Surrogate-model predictions for possibly hypothetical materials (not calculations).

An Al_Ta center in TaOAt₂ in C2/m, no. 12 was studied in ML-HSE06 hybrid DFT (remark: further charges may be stable), where its transition level above valence band (0/-1) equals 0.4 eV.
An Os_Mg center in Zn₂MgS₃ in Imm2, no. 44 was studied in ML-DD-RSH-CAM (remark: further charges may be stable), where its transition level above valence band (0/-1) equals 3.9 eV.
Within ML-HSE06 hybrid DFT, a Ni_Y center in YPO₄ in I4₁/amd, no. 141 (remark: further charges may be stable) is found to have a transition level above valence band (0/-1) of 0.8 eV.
A Luᵢ center in InLu₃O₆ in R3̄, no. 148 was studied in ML-r2SCAN with HSE06 band edges (remark: further charges may be stable), where its transition level above valence band (0/-1) equals 4.5 eV.
Within ML-r2SCAN with HSE06 band edges, a Bi_Pb center in Y₂Pb₂O₇ in Fd3̄m, no. 227 (remark: further charges may be stable) is found to have a transition level above valence band (0/-1) of 1.6 eV.
Within ML-DD-RSH-CAM, vanadium substituting for Ga in GaLa₃O₆ in Cmc2₁, no. 36 (remark: further charges may be stable) is found to have a transition level above valence band (0/-1) of 5.2 eV.
Within ML-HSE06 hybrid DFT, a Hᵢ center in orthorhombic SnCa₂ (remark: further charges may be stable) is found to have a transition level above valence band (0/-1) of 0.0 eV.
A N_Se center in SnBeAg₂Se₄ in I4̄, no. 82 was studied in ML-DD-RSH-CAM (remark: further charges may be stable), where its transition level above valence band (0/-1) equals 0.4 eV.
In on Ge's site in GeSb2Te4 in R3m was studied in ML-r2SCAN+rVV10 with HSE06 band edges (remark: further charges may be stable), where its transition level above valence band (0/-1) equals 0.0 eV.
Within ML-HSE06 hybrid DFT, O vacancy in VO(AsO4) in P212121 (remark: further charges may be stable) is found to have a transition level above valence band (0/-1) of 2.8 eV.
An Oᵢ center in AgLi₃O₂ in Ibam, no. 72 was studied in ML-r2SCAN with HSE06 band edges (remark: further charges may be stable), where its transition level above valence band (0/-1) equals 1.5 eV.
Within ML-HSE06 hybrid DFT, a Fᵢ center in Zn₁₀Ba₆SbF₃₅ in Cmc2₁, no. 36 (remark: further charges may be stable) is found to have a transition level above valence band (0/-1) of 1.1 eV.
N on Te's site in Cs2Te3 in Cmc21 was studied in ML-DD-RSH-CAM (remark: further charges may be stable), where its transition level above valence band (0/-1) equals 1.5 eV.
A Zn_In center in GaInS₃ in Cmc2₁, no. 36 was studied in ML-HSE06 hybrid DFT (remark: further charges may be stable), where its transition level above valence band (0/-1) equals 0.5 eV.
Within ML-r2SCAN with HSE06 band edges, a Pr_Sn center in Al₂SnB₂O₆F₂ in I4₁/amd, no. 141 (remark: further charges may be stable; 4f levels left out) is found to have a transition level above valence band (0/-1) of 4.5 eV.
A Zr_Y center in ScY₃O₆ in Ia3̄, no. 206 was studied in ML-DD-RSH-CAM (remark: further charges may be stable), where its transition level above valence band (0/-1) equals 6.3 eV.
Within ML-HSE06 hybrid DFT, a Co_Sn center in SnAuSc in F4̄3m, no. 216 (remark: further charges may be stable) is found to have a transition level above valence band (0/-1) of 0.0 eV.
Within ML-HSE06 hybrid DFT, Ga on La's site in LaGaO3 in R-3c (remark: further charges may be stable) is found to have a transition level above valence band (0/-1) of 4.0 eV.
A Nb_Lu center in LuTl₃O₃ in R3̄c, no. 167 was studied in ML-HSE06 hybrid DFT (remark: further charges may be stable), where its transition level above valence band (0/-1) equals 2.1 eV.
Within ML-HSE06 hybrid DFT, a N_Si center in Ba₂Si₅N₈ in Pmn2₁, no. 31 (remark: further charges may be stable) is found to have a transition level above valence band (0/-1) of 2.8 eV.
A La_Ba center in rhombohedral double perovskite BiBa₂SbO₆ was studied in ML-r2SCAN with HSE06 band edges (remark: further charges may be stable), where its transition level above valence band (0/-1) equals 2.7 eV.
A N_Se center in CdCu₂GeTe₂Se₂ in C2, no. 5 was studied in ML-r2SCAN+rVV10 with HSE06 band edges (remark: further charges may be stable), where its transition level above valence band (0/-1) equals 0.0 eV.
A C_Sb center in PtFeTi₂Sb₂ in I4̄2d, no. 122 was studied in ML-r2SCAN with HSE06 band edges (remark: further charges may be stable), where its transition level above valence band (0/-1) equals 0.5 eV.
A Hᵢ center in In₂BiSe₄ in P4/nnc, no. 126 was studied in ML-r2SCAN+rVV10 with HSE06 band edges (remark: further charges may be stable), where its transition level above valence band (0/-1) equals 1.5 eV.
A W_Nb center in Nb₂Bi₂SrO₉ in Cmc2₁, no. 36 was studied in ML-r2SCAN with HSE06 band edges (remark: further charges may be stable), where its transition level above valence band (0/-1) equals 3.6 eV.
C on N's site in Mg2PN3 in Cmc21 was studied in ML-DD-RSH-CAM (remark: further charges may be stable), where its transition level above valence band (0/-1) equals 2.2 eV.
Within ML-r2SCAN with HSE06 band edges, a Sb_Te center in Ba₃Te₂O₉ in P6₃/mmc, no. 194 (remark: further charges may be stable) is found to have a transition level above valence band (0/-1) of 1.3 eV.
Within ML-r2SCAN+rVV10 with HSE06 band edges, N on Se's site in In3AsSe6 in P-1 (remark: further charges may be stable) is found to have a transition level above valence band (0/-1) of 0.2 eV.
Mg on Ga's site in Sr3Ga2S6 in C2/c was studied in ML-HSE06 hybrid DFT (remark: further charges may be stable), where its transition level above valence band (0/-1) equals 0.7 eV.
Within ML-DD-RSH-CAM, a Li_Sc center in Al₃ScN₄ in Pm, no. 6 (remark: further charges may be stable) is found to have a transition level above valence band (0/-1) of 1.8 eV.
Within ML-r2SCAN+rVV10 with HSE06 band edges, a Nb_W center in MoWSe₄ in Cmm2, no. 35 (remark: further charges may be stable) is found to have a transition level above valence band (0/-1) of 0.1 eV.
Within ML-HSE06 hybrid DFT, a Cu_Si center in MgCuSi₂AgS₆ in Cc, no. 9 (remark: further charges may be stable) is found to have a transition level above valence band (0/-1) of 0.7 eV.